Output of a DFT surrogate for materials that may not exist:

- Au4PdNb5 [P4/mmm, #123]: ML-r2SCAN ε′(633 nm) -8.6
- Y20In5Cu9Au6 [R-3]: ML-r2SCAN ε′(633 nm) -2.2
- Ga2AgY3 [P4/mmm, #123]: ML-r2SCAN ε′(633 nm) -3.1
- SnFe2Sr5 [I4/mcm, #140]: ML-r2SCAN ε′(633 nm) 1.1
- SnAgNi3Mn3 [P4/mmm, #123]: ML-r2SCAN ε′(633 nm) -1.9
- Rh4ScPt3 [P4/mmm, #123]: ML-r2SCAN ε′(633 nm) -15.6
- Rh2Co5Ta [P-4m2, #115]: ML-r2SCAN ε′(633 nm) 0.1
- Pt3W2Ti3 [P-62m, #189]: ML-r2SCAN ε′(633 nm) 2.8
- Y2Pt3Si [Im-3m]: ML-r2SCAN ε′(633 nm) -1.8
- SnIr2Ru [Fm-3m, #225]: ML-r2SCAN ε′(633 nm) 1.3
- Ag2Te6Pd7Pt2 [P-1]: ML-r2SCAN ε′(633 nm) -4.2
- In2ZnLiIr2Zr3 [Amm2, #38]: ML-r2SCAN ε′(633 nm) 2.4